- LiTlZnSe2 (P3m1): ML-r2SCAN+rVV10 average LTC at 300 K excluding isotope scattering, from r2SCAN Boltzmann transport calculations 1.03 W/(m·K)
- glassy Ge–Si–Te–Se (40 at.% Ge, 9 at.% Si, 15 at.% Te and 36 at.% Se): ML-r2SCAN+D3 (remark: a learned potential made the glass) estimated band gap excluding tail states 1.35 eV
- RaSr3F8 (Pm-3m), Li on Sr's site: ML-r2SCAN with HSE06 band edges (remark: further charges may be stable) charge-state transition level (0/-) referenced to the VBM 2.46 eV
- interface of Ge₀.₇₅Si₀.₂₅ with Al₀.₃₁₂₅Ga₀.₆₈₇₅As₀.₆₂₅P₀.₃₇₅ on Si₀.₇₅Ge₀.₂₅(001): ML-HSE06 with spin–orbit coupling (remark: this method failed a lab check) electron barrier from Si₀.₂₅Ge₀.₇₅ into Al₀.₃₁₂₅Ga₀.₆₈₇₅As₀.₆₂₅P₀.₃₇₅ 0.14 eV